Estimates from a network trained on simulations for real and hypothetical materials.

ML-r2SCAN run on BaGeO2 (space group Pbcm, no. 57) finished: estimated change in band gap per unit volumetric strain = 0.51 eV
ML-r2SCAN run on Ag2BeSnS4 (space group I-4, no. 82) finished: estimated change in band gap per unit volumetric strain = -2.02 eV
ML-r2SCAN+rVV10 run on BaGa2Te4 (space group P4/nbm) finished: estimated change in band gap per unit volumetric strain = 1.89 eV
ML-r2SCAN run on strontium fluorotitanate (space group R-3m, no. 166) finished: estimated change in band gap per unit volumetric strain = -0.32 eV
ML-r2SCAN run on Zn3CrN4 (space group Pmn21, no. 31) finished: estimated change in band gap per unit volumetric strain = -0.62 eV
ML-r2SCAN+U run on Cr4Ti5GeO18 (space group P1, no. 1) finished: estimated change in band gap per unit volumetric strain = 0.86 eV
ML-r2SCAN run on CuAcTeSe (space group Cc, no. 9) finished: estimated change in band gap per unit volumetric strain = 2.16 eV
ML-r2SCAN run on LiCuAl2S4 (space group P21, no. 4) finished: estimated change in band gap per unit volumetric strain = -4.58 eV
ML-r2SCAN+U run on caesium sodium bismuth chloride (space group Fm-3m, no. 225) finished: estimated change in band gap per unit volumetric strain = -0.26 eV
ML-r2SCAN run on Sr2Fe3N3Se2 (space group P63/mmc, no. 194) finished: estimated change in band gap per unit volumetric strain = 0.96 eV
ML-r2SCAN run on Mg4(SiN2)N2 (space group Pnma, no. 62) finished: estimated change in band gap per unit volumetric strain = -5.09 eV
ML-r2SCAN run on Y4O4Se3 (space group Amm2, no. 38) finished: estimated change in band gap per unit volumetric strain = -1.22 eV
ML-r2SCAN run on La2Mg3W3SeO14 (space group I-4) finished: estimated change in band gap per unit volumetric strain = -0.21 eV
ML-r2SCAN+U run on Co2AgMg3F12 (space group C2/m, no. 12) finished: estimated change in band gap per unit volumetric strain = 0.76 eV
ML-r2SCAN+rVV10 run on N10H6I2 (space group Cc, no. 9) finished: estimated change in band gap per unit volumetric strain = 0.58 eV
ML-r2SCAN run on Ba7SrCa8Sn8 (space group Pa-3) finished: estimated change in band gap per unit volumetric strain = 1.08 eV
ML-r2SCAN+rVV10 run on C8H8N2Cl2 (space group C2/m, no. 12) finished: estimated change in band gap per unit volumetric strain = 1.42 eV
ML-r2SCAN+U run on BaSiVO5 (space group C2/c, no. 15) finished: estimated change in band gap per unit volumetric strain = 0.28 eV
ML-r2SCAN+U run on YGaW2O8 (space group Pca21, no. 29) finished: estimated change in band gap per unit volumetric strain = 3.13 eV
ML-r2SCAN run on CuZnAuSiTe4 (space group I-4) finished: estimated change in band gap per unit volumetric strain = -3.37 eV
ML-r2SCAN+U run on Mg14NiBrO16 (space group P4/mmm) finished: estimated change in band gap per unit volumetric strain = -0.70 eV
ML-r2SCAN+U run on Sr2AgF8 (space group C2/m, no. 12) finished: estimated change in band gap per unit volumetric strain = 0.32 eV
ML-r2SCAN+U run on LiFeCoF6 (space group C2/c) finished: estimated change in band gap per unit volumetric strain = 1.53 eV